La4VO2S in No. 10
functional: ML-DFT-r2SCAN
mean interband ε2 from 800 to 2500 nm: 24